ML-r²SCAN+rVV10 with HSE06 band edges gives TiAl(101) on CdF2(110) (fluorite structure) an electron barrier of -0.07 eV.
ML-r²SCAN+rVV10 with HSE06 band edges predicts that Ir(001)/Si₃N₄(101̄0) (α-silicon nitride type) has an electron barrier of 4.21 eV.